formula & method & remark & density [g/cm³] \\
\hline
(Ga$_{2}$O$_{3}$)$_{0.905}$(GeO$_{2}$)$_{0.095}$ glass & ML-r²SCAN+rVV10 & a learned potential made the glass & 5.21 \\
amorphous In57Sn18Mg17Ga8 oxide & ML-r²SCAN+rVV10 & a learned potential made the glass & 6.26 \\
amorphous Ge56Hf29Ba15 oxynitride with 32% N & ML-r²SCAN+rVV10 & a learned potential made the glass & 6.18 \\
Ge$_{52}$As$_{20}$Te$_{6}$Se$_{22}$ glass (at.%) & ML-r²SCAN+rVV10 & a learned potential made the glass & 5.01 \\